Surrogate-model predictions

We ran ML-predicted r2SCAN+rVV10 on the SrRuO3(010)/BaNbO3(110) interface and found that its ideal work of separation (W_sep) is 2.17 J/m². We ran ML-predicted r2SCAN+rVV10 on P-6m2 ZrTe(10-10) on Cmc21 HfGeTe4(010) (remark: this method failed a lab check: work of separation) and found that its ideal work of separation (W_sep) is 0.27 J/m². When the Ti(0001)/Pd2Ge(11-21) interface is calculated with ML-predicted r2SCAN+rVV10, the ideal work of separation (W_sep) is 4.14 J/m². We ran ML-predicted r2SCAN+rVV10 on the W2B(101) (CuAl2 structure)–Cd(0001) interface (remark: this method has passed no lab check, and failed one on pairs that react) and found that its separation work is 2.45 J/m². We ran ML-predicted r2SCAN+rVV10 on I41/amd Mg2NF(001) on Pm-3m BaZrO3(100) and found that its ideal work of separation (W_sep) is 2.73 J/m². We ran ML-predicted r2SCAN+rVV10 on the Ta(110)/Os(10-10) interface and found that its ideal work of separation (W_sep) is 6.61 J/m². When the TbMg(100)/Cu3NbS4(110) interface is calculated with ML-predicted r2SCAN+rVV10 (remark: this method failed a lab check: work of separation), the ideal work of separation (W_sep) is 2.51 J/m². We ran ML-predicted r2SCAN+rVV10 on F-43m GaAs(110) on Pnma CaTiO3(001) and found that its ideal work of separation (W_sep) is 1.13 J/m². When the TiAl(110)/cubic C(111) interface is calculated with ML-predicted r2SCAN+rVV10 (remark: this method failed a lab check: work of separation), the ideal work of separation (W_sep) is 5.53 J/m². When the ErSb(100)/Si(100) interface is calculated with ML-predicted r2SCAN+rVV10 (remark: this method failed a lab check: work of separation), the ideal work of separation (W_sep) is 1.33 J/m². We ran ML-predicted r2SCAN+rVV10 on Cmcm CrB(021) on Fm-3m Cu(110) and found that its ideal work of separation (W_sep) is 4.82 J/m². When the CuAu3(100)/YB2(11-20) interface is calculated with ML-predicted r2SCAN+rVV10, the ideal work of separation (W_sep) is 3.19 J/m².